We used a machine-learned model to estimate what the named method would give for every value below; these are not calculations or measurements. Some random noise has been added.

Applied to the platinum interstitial attached to the Be4V cluster in germanium (Ge), ML-predicted HSE06 hybrid DFT gives the trap binding energy (last interstitial only, all species neutral, positive if trapped) as about 3.5 eV.
The bulk-to-interface transfer energy (dopant energy at the best interface site minus that in the semiconductor) obtained with ML-predicted r2SCAN meta-GGA for gallium substituting for Si at the interface of Sb on Si(100) (remark: an idealized interface) is -0.7 eV.
For a system consisting of the complex formed by a S substitutional on O and a B substitutional on Sn (S$_{O}$–B$_{Sn}$) in α-tin monoxide (P4/nmm), the ML-predicted HSE06 hybrid DFT association energy (neutral defects, isolated defects minus complex) is 0.74 eV.
Turning to F on O's site next to interstitial Cl in rutile GeO2 (P42/mnm), the ML-predicted HSE06 hybrid DFT E$_{bind}$ for neutral pair from neutral constituents (isolated defects minus complex) amounts to 2.48 eV.
ML-predicted HSE06 hybrid DFT binding energy (positive if they attract) (between neutral defects) for As on Ge's site next to interstitial Cu in rutile GeO2 (P42/mnm): 0.69 eV.
For a vanadium interstitial adjacent to N incorporated on the O sublattice in Cu₂O (No. 224), ML-predicted HSE06 hybrid DFT gives the binding energy (positive if they attract) (between neutral defects) as about 0.94 eV.
The predicted association energy for neutral defects (energy cost of separating the pair) for Ni(Si)-Fe(Si) in zinc-blende Si₀.₅Ge₀.₅ (F-43m, an ordered alloy), using ML-predicted HSE06 hybrid DFT, is 0.2 eV.
